Predictions of a model fitted to DFT for materials that may not exist (not first-principles results).

Crystal & Symmetry & Case & Functional & Remark & Donor level (+1/0) above E$_v$ [eV] \\
\hline
scandium aluminate (ScAlO$_3$) & Pnma, no. 62 & silicon atom occupying an aluminum lattice site & ML-DD-RSH-CAM & further charges may be stable & 7.09 \\